Surrogate-model predictions

* beta-Si3N4 (P63/m), O on N's site next to interstitial C: ML-predicted HSE Eb for O_N^{+1} + C_i^{+1} ⇌ (O_N–C_i)^{+2} (isolated defects minus complex) -0.65 eV
* α-quartz SiO2 (P3221), Ca on Si's site next to Zn on Si's site: estimated HSE (remark: shallow levels aren't counted) E_CBM - E(+2/+1) 7.69 eV
* monoclinic HfO2 (P21/c), interstitial Li next to interstitial O: ML-HSE Eb for Li_i^{+1} + O_i^{0} ⇌ (Li_i–O_i)^{+1} (isolated defects minus complex) 0.25 eV
* bixbyite In2O3 (Ia-3), Li on In's site next to N on O's site: ML-estimated HSE Eb for Li_In^{0} + N_O^{+4} ⇌ (Li_In–N_O)^{+4} (isolated defects minus complex) 4.08 eV
* sinoite (Si2N2O), sodium-silver pair (Na_i–Ag_Si): surrogate HSE (remark: shallow levels aren't counted) E(0/-1) - E_VBM 1.81 eV
* ordered Hf0.5Zr0.5O2 (Pc, #7), nitrogen-beryllium pair (NO–BeHf), alloy in an ordered configuration: ML-predicted HSE Eb for Fermi level at the host's own trapped hole's level (isolated defects minus complex) 3.59 eV
* sphalerite (ZnS), phosphorus-carbon pair (PZn–CZn): estimated HSE Eb for C_Zn^{+2} + P_Zn^{+1} ⇌ (C_Zn–P_Zn)^{+3} (isolated defects minus complex) -0.25 eV
* 4H-SiC (P6_3mc, #186), interstitial chromium (Cr_i) diffusion, +2 charge state: ML-predicted r²SCAN migration barrier 3.12 eV
* GeO2 (P3121), C migration by the interstitial mechanism, α-quartz, charge -2: ML-estimated HSE migration barrier 1.99 eV
* HfSiO4 (I4_1/amd, #141), vacancy-niobium pair (VSi–NbSi): surrogate HSE (remark: shallow levels aren't counted) E_CBM - E(-4/-5) 0.42 eV
* alpha-Al2O3 (R-3c, #167), germanium-chlorine pair (GeAl–ClO): ML-predicted HSE (remark: shallow levels aren't counted) E(-1/-2) - E_VBM 7.34 eV
* rutile TiO2, nickel-magnesium pair (Ni_i–Mg_Ti): surrogate HSE (remark: shallow levels aren't counted) E_CBM - E(+2/0) 2.98 eV
* Si, tin-barium pair (SnSi–BaSi): ML-predicted HSE Eb for Ba_Si^{-1} + Sn_Si^{0} ⇌ (Ba_Si–Sn_Si)^{-1} (isolated defects minus complex) 0.24 eV
* MgO (Fm-3m), S on O's site next to interstitial N: ML-predicted HSE Eb for S_O^{0} + N_i^{+1} ⇌ (S_O–N_i)^{+1} (isolated defects minus complex) 0.64 eV
* ZrO2 (P42/nmc), As migration by the interstitial mechanism, tetragonal, charge +3: ML-predicted HSE migration barrier 1.94 eV
* InGaZnO4 (P2/m), Y on Zn's site next to a vacancy of Zn, an ordered alloy: ML-predicted HSE Eb for EF at the VBM (isolated defects minus complex) -0.09 eV